Properties predicted by machine learning for known or invented materials:

We ran ML-r2SCAN+rVV10 on two-layer TiTeI (remark: this method failed a lab check) and found that its work of adhesion (W_ad) is 0.259 J m-2.
When dilute-limit Co incorporation in rhombohedral Sb (R-3m, #166) is calculated with ML-r2SCAN+rVV10, the solution energy referenced to the solute's elemental chemical potential is 1.56 eV.